Estimates for ideal, clean interfaces

ZrRu(111)/NaCl(100) stack by ML-r²SCAN+rVV10 (remark: this method failed a lab check: work of separation) → W_sep 0.76 J/m^2
TaAs(103)/V(100) stack by ML-r²SCAN+rVV10 → W_sep 3.62 J/m^2
NiSi(111)/CuAl(001) stack by ML-r²SCAN+rVV10 → W_sep 3.41 J/m^2
TaP(001)/PtSb(10-10) stack by ML-r²SCAN+rVV10 → W_sep 3 J/m^2
ScPt(110)/TiO2(101) (I4_1/amd) stack by ML-r²SCAN+rVV10 (remark: this method failed a lab check: work of separation) → W_sep 1.72 J/m^2
ScNi2(100)/CaZnF4(001) stack by ML-r²SCAN+rVV10 (remark: this method failed a lab check: work of separation) → W_sep 1.82 J/m^2
orthorhombic SrZrO3(010)/InGaAs2(100) [zincblende (110)] stack by ML-r²SCAN+rVV10 → W_sep 0.76 J/m^2
Ti3SiC2(0001)/LuRh2(110) stack by ML-r²SCAN+rVV10 → W_sep 5.24 J/m^2
CaGa4O7(100)/SrSb2O6(11-20) stack by ML-r²SCAN+rVV10 → W_sep 1.79 J/m^2
Fm-3m NdTe(100) on I4/mmm Ca4P2O(001) by ML-r²SCAN+rVV10 (remark: this method failed a lab check: work of separation) → W_sep 1.2 J/m^2
Pmmn CuTe(001) on P-3m1 Ta2C(0001) by ML-r²SCAN+rVV10 → W_sep 1.99 J/m^2
TaN(11-20) (P-6m2)/ZrPtGe(001) stack by ML-r²SCAN+rVV10 → W_sep 3.23 J/m^2
P42/mnm CoGa3(111) on F-43m CuI(111)B by ML-r²SCAN+rVV10 (remark: this method failed a lab check: work of separation) → W_sep 0.69 J/m^2
Sc(0001) on MoN(0001) (δ-MoN structure) by ML-r²SCAN+rVV10 (remark: this method has passed no lab check, and failed one on pairs that react) → W_sep 5.32 J/m^2
Cu3Au(111)/C-ended WC(0001) (tungsten carbide structure) by ML-r²SCAN+rVV10 (remark: this method has passed no lab check, and failed one on pairs that react) → W_sep 3.79 J/m^2
P21/c Co2Al9(001) on Fm-3m Au(100) by ML-r²SCAN+rVV10 → W_sep 3.13 J/m^2